# Properties predicted by machine learning for real and hypothetical materials

According to ML-r2SCAN with HSE06 band edges, an aluminum dopant on a titanium site (Al_Ti) in orthorhombic TiGeO4 in Cmmm (under the most favorable growth conditions for the defect) (remark: further charges may be stable) has a ΔH_f (E_F = E_VBM + E_g/2) of 0.4 eV.

According to ML-r2SCAN+rVV10 with HSE06 band edges, a magnesium dopant on a copper site (Mg_Cu) in monoclinic Cu2Al2Te3Se in C2 (under the most favorable growth conditions for the defect) (remark: further charges may be stable) has a ΔH_f (E_F = E_VBM + E_g/2) of 1.1 eV.

At the ML model of the study of a defect (r2SCAN, against HSE06's band edges) level, interstitial oxygen (O_i) in monoclinic HfSi2O6 in C2/c (remark: further charges may be stable) shows an E_f(defect) at E_F = (E_V + E_C)/2 for the most favorable chemical potentials of 2.6 eV.

At the ML-r2SCAN+rVV10 with HSE06 band edges level, a nitrogen dopant on a tellurium site (N_Te) in rhombohedral HgGa4Sb4Te in R3m (under the most favorable growth conditions for the defect) (remark: further charges may be stable) shows a ΔH_f (E_F = E_VBM + E_g/2) of 2.6 eV.

According to an ML model of the study of a defect (r2SCAN+rVV10, against HSE06's band edges), carbon at an interstitial site (C_i) in cubic La3Cu3Bi4 in I-43d (remark: further charges may be stable) has an E_f(defect) at E_F = (E_V + E_C)/2 for the most favorable chemical potentials of 3.9 eV.

According to ML-r2SCAN with HSE06 band edges, antisite lithium on the chromium sublattice (Li_Cr) in rhombohedral Li2CrSnO6 in R3 (under the most favorable growth conditions for the defect) (remark: further charges may be stable) has a ΔH_f (E_F = E_VBM + E_g/2) of 4.4 eV.

According to ML-r2SCAN with HSE06 band edges, a fluorine dopant on an oxygen site (F_O) in cubic Ba2GaNbO6 in Fm-3m (under the most favorable growth conditions for the defect) (remark: further charges may be stable) has a ΔH_f (E_F = E_VBM + E_g/2) of -0.1 eV.

At the ML-r2SCAN with HSE06 band edges level, antisite silicon on the nitrogen sublattice (Si_N) in orthorhombic SrSiN2 in Cmce (under the most favorable growth conditions for the defect) (remark: further charges may be stable) shows a ΔH_f (E_F = E_VBM + E_g/2) of 4.5 eV.

According to ML-r2SCAN with HSE06 band edges, a fluorine dopant on an oxygen site (F_O) in monoclinic SmP5O14 in P21/c (under the most favorable growth conditions for the defect) (remark: further charges may be stable) has a ΔH_f (E_F = E_VBM + E_g/2) of 0.9 eV.

At the ML-r2SCAN with HSE06 band edges level, a terbium dopant on a magnesium site (Tb_Mg) in orthorhombic SrMgSi in Pnma (under the most favorable growth conditions for the defect) (remark: further charges may be stable) shows a ΔH_f (E_F = E_VBM + E_g/2) of 0.4 eV.

At the ML-r2SCAN with HSE06 band edges level, a fluorine dopant on a sulfur site (F_S) in tetragonal BaCe2ZnS5 in I4/mcm (under the most favorable growth conditions for the defect) (remark: further charges may be stable) shows a ΔH_f (E_F = E_VBM + E_g/2) of 0.6 eV.

According to an ML model of the study of a defect (r2SCAN, against HSE06's band edges), hydrogen at an interstitial site (H_i) in monoclinic Be2GeSiAs4 in Pc (remark: further charges may be stable) has an E_f(defect) at E_F = (E_V + E_C)/2 for the most favorable chemical potentials of 2.1 eV.